Approximate values: calculated results with some random noise added.

For Ca on Hf's site next to Ta on Hf's site in monoclinic HfO2 (P21/c) (remark: the host may rearrange around Ca_Hf–Ta_Hf(+1)), we find the approximate HSE06 metastable transition level below conduction band (+1/0) to be about 4.53 eV.
For the Ga-Ga pair (GaAl–GaAl) in θ-Al2O3 (remark: some electrons of Ga_Al–Ga_Al(-2) may be the host's own; the host may rearrange around Ga_Al–Ga_Al(-2)), we find the approximate HSE06 metastable transition level below conduction band (-1/-2) to be 0.33 eV.
The approximate HSE06 data give the metastable transition level below conduction band (0/-1) for the Ga-H pair (Ga_Al–H_i) in alpha-Al2O3 (No. 167) as 3.7 eV.
With approximate HSE06, the metastable transition level below conduction band (-2/-3) for the C-P pair (CSi–PSi) in β-Si3N4 is 0.99 eV.
This section concerns the C-H pair (C_O–H_i) in monoclinic ZrO2, whose metastable transition level below conduction band (-2/-3) in approximate HSE06 is 2.1 eV.
We consider the Si-vacancy pair (SiAs–VAs) in zinc-blende GaAs, for which the approximate HSE06 metastable transition level below conduction band (+2/+1) is about 0.5 eV.
